Values estimated by a neural network for real and hypothetical materials (not calculations).

ML-r2SCAN+U gives WAsO$_{4}$F in C2/c (remark: without LO-TO splitting) a top zone-centre optical mode of 1001 cm^-1.
ML-DFT-r2SCAN gives Hf$_{3}$GeO$_{8}$ in P$\bar{1}$ (remark: without LO-TO splitting) a top zone-centre optical mode of 819 cm^-1.
ML-DFT-r2SCAN predicts that W$_{4}$Lu$_{4}$SiO$_{20}$ in I4$_{1}$/a (remark: without LO-TO splitting) has a top zone-centre optical mode of 987 cm^-1.
ML-DFT-r2SCAN predicts that YMnGe2 in Cmcm (remark: without LO-TO splitting) has a top zone-centre optical mode of 270 cm^-1.
ML-DFT-HSE06 gives Cd2Ta2O7 in Fd-3m (remark: without LO-TO splitting) a top zone-centre optical mode of 947 cm^-1.
ML-DFT-r2SCAN gives Be$_{2}$SrS$_{3}$ in Imm2 (remark: without LO-TO splitting) a top zone-centre optical mode of 618 cm^-1.
ML-PBEsol+U predicts that Co$_{7}$Ga$_{2}$ZnAs$_{2}$O$_{16}$ in C2/m (remark: without LO-TO splitting) has a top zone-centre optical mode of 721 cm^-1.
ML-r2SCAN+rVV10 predicts that SnSb in C2/m (remark: without LO-TO splitting) has a top zone-centre optical mode of 185 cm^-1.
ML-DFT-r2SCAN gives Ti3AlGa4C2N6 in Fm-3m (remark: without LO-TO splitting) a top zone-centre optical mode of 752 cm^-1.
ML-DFT-r2SCAN gives Lu$_{2}$C in R$\bar{3}$m (remark: without LO-TO splitting) a top zone-centre optical mode of 442 cm^-1.
ML-DFT-r2SCAN gives RhRuSn$_{2}$Ga$_{2}$CrMg$_{3}$ in F$\bar{4}$3m (remark: without LO-TO splitting) a top zone-centre optical mode of 284 cm^-1.
ML-DFT-HSE06 gives LaAsO$_{3}$ in P2$_{1}$/m (remark: without LO-TO splitting) a top zone-centre optical mode of 756 cm^-1.